Estimates, from a fitted model

For each compound: ML-estimated band gap E_g [eV]; ML-estimated static dielectric constant; ML-estimated Debye characteristic temperature [K]
Se₁₆TiW₇ (P6̄m2, hexagonal): 1.25 14.5 230
Rb2AgVCl6: 2.32 7.4 180
Cu₁.₉₄Li₀.₀₆CoSnSe₄ (I4̄, tetragonal): 1.09 13.6 240
Fe₀.₉₇Cr₁.₀₃O₃: 1.73 18.3 620
CoFe₃Mg₅Mn₃O₁₅: 1.85 12.8 570
Cl₂Er₂La₄MnO₁₀: 2.18 17.0 350
Rb2Na4WC4S14: 2.44 8.2 190
CaP₃ (calcium triphosphide): 1.03 14.8 370